README: all listed values are machine-learned estimates of what the stated method would give and should not be cited as calculations or measurements. Some random noise has been added.

For the Sn2SbV cluster in diamond-cubic Ge (Fd-3m), the total binding energy (energy released on assembling the neutral cluster from isolated neutral defects) at the surrogate HSE level of theory is 2.7 eV.
Surrogate r²SCAN+rVV10 | RhSi(110) (FeSi structure) coated with Pb(001), with hydrogen at 0.94 monolayer coverage at the boundary (remark: this method has passed no lab check, and failed one on pairs that react) | relaxed separation energy per unit area | 0.63 J m-2
If you need the best-site segregation energy (interface minus semiconductor interior) for an interface between AuCu and Ge(100) containing an interstitial silver atom (remark: an idealized interface), surrogate r²SCAN gives -1.6 eV.
Turning to the carbon interstitial at the interface between YB₁₂ and Si(110) (remark: an idealized interface), the surrogate r²SCAN segregation energy (final minus initial energy as the dopant leaves the semiconductor interior for the best interface site) amounts to -2.00 eV.
The surrogate HSE result for the binding energy (neutral pair from neutral constituents, energy released on pairing) of a pair made of an interstitial Cl atom and the O self-interstitial (Clᵢ–Oᵢ) in cassiterite (tin(IV) oxide) is 0.8 eV.
With the surrogate HSE functional, the binding energy (positive if they attract) (between neutral defects) for a defect pair of a Ca substitutional on Ti and a La substitutional on Ti (CaTi–LaTi) in antiferrodistortive SrTiO3 works out to about -0.8 eV.
The neutral-interstitial binding energy obtained with surrogate HSE for Ge containing a single carbon interstitial attached to the Si4V complex is 5.3 eV.
The solute segregation energy (energy with the dopant at its preferred interface site less that with it in the semiconductor) obtained with surrogate r²SCAN for an interstitial chromium atom placed at the a-Y₀.₆B₀.₄O₁.₅-on-Si(100) interface (remark: an idealized interface; a learned potential made the glass) is -0.1 eV.
The surrogate r²SCAN+rVV10 value of the impurity-modified work of separation for Rh(001) deposited over 0.58 ML of silicon on PdCoO₂(011̄2) (delafossite structure) (remark: this method has passed no lab check, and failed one on pairs that react) is 3.0 J m-2.
At the surrogate r²SCAN+rVV10 level, the relaxed work of separation (cost per unit area of detaching the film, with the impurity on the more favourable face) for the Sb(0001)/Al₂O₃(100) (β-gallia structure) junction incorporating sulfur impurities at 9.2e14 cm⁻² (remark: this method failed a lab check: a work of adhesion's change between two substrates) is 0.5 J m-2.
Going by surrogate r²SCAN+rVV10, the relaxed separation work for the Ag(111)/RuO₂(101) (rutile structure) boundary decorated with 3.1e14 fluorine atoms per square centimetre (remark: this method has passed no lab check, and failed one on pairs that react) should be about 1.5 J m-2.
In the case of one arsenic atom in place of a host Si atom at the interface that Si(110) forms with TiPt₃ (remark: an idealized interface), the segregation energy per dopant atom from surrogate r²SCAN is -0.6 eV.
Surrogate r²SCAN predicts the relaxed adhesion energy (work per area to split the interface, minimized over which surface keeps the impurity) for a layer of Na(110) on a substrate of B-terminated MoB₂(0001) (rhombohedral MoB₂ structure) with boron at 8.5 atoms per nm² sandwiched between them (remark: not checked against measurements) to be about 1.4 J m-2.
What does surrogate r²SCAN give for the relaxed work of separation (cost per unit area of detaching the film, with the impurity on the more favourable face) of SnO₂(101) (rutile structure) covered first with chlorine impurities at 1.4e15 cm⁻² and then with Sn(100) (remark: not checked against measurements)? 0.05 J m-2.
Entry for a pair made of a P substitutional and interstitial Nb (P_Si–Nb_i) in Si: surrogate HSE binding energy of the complex (neutral pair from neutral constituents, energy cost of separating the pair) = 1.0 eV.
We report the surrogate r²SCAN+rVV10 work of separation for Sc(0001) in contact with Si₂N₂O(110) (sinoite structure) across an interface containing 3.0e14 aluminum atoms per square centimetre (remark: this method failed its lab check) as about 2.4 J m-2.
Modelling Bi on Si's site next to Ni on Si's site in diamond cubic Si (Fd-3m) with surrogate HSE, one finds that the pairing energy (neutral defects, positive if bound) is about 1.5 eV.
